Estimated by a model fitted to DFT

| crystal | case | functional | equilibrium binding energy at mid-gap [eV] |
|---|---|---|---|
| monoclinic HfO2 | nearest-neighbour pair of Ni at an interstitial site and the Cu interstitial | surrogate HSE06 | 0.06 |